Estimates from a network trained on simulations

- Sn(SCN)Cl [No. 62]: ML-r2SCAN+rVV10 (remark: without LO-TO splitting) highest Γ-point phonon frequency 2207 cm-1